Machine-learning estimates, not calculations

According to ML-estimated r2SCAN, migration of the Pd interstitial in zinc telluride (charge state +1) has a migration barrier of 0.26 eV.
At the ML-r2SCAN level, Va(C)-mediated W(C) diffusion in diamond-cubic carbon (Fd-3m, #227) (charge state -2) shows a migration barrier of 7.82 eV.
According to ML-HSE06, In migration by the vacancy mechanism in SiC (P63mc) (4H, on Si's site, paired with a vacancy of Si, charge -1) has a migration barrier of 5.35 eV.
According to ML-estimated HSE06, migration of the Cu interstitial in orthorhombic yttrium fluoride (Pnma, #62) (charge state +2) has a migration barrier of 1.53 eV.
According to estimated HSE06, migration of the W interstitial in zinc blende ZnS (F-43m, #216) (charge state +1) has a migration barrier of 1.06 eV.
At the estimated r2SCAN level, migration of the Re interstitial in zircon-type hafnium silicate (I41/amd, #141) (charge state +1) shows a migration barrier of 1.47 eV.
At the surrogate HSE06 level, migration of the Ti interstitial in polar orthorhombic hafnium oxide (Pca21, #29) (charge state +3) shows a migration barrier of 2.94 eV.
At the estimated r2SCAN level, Va(Cd)-mediated Zr(Cd) diffusion in cadmium telluride (charge state 0) shows a migration barrier of 1.34 eV.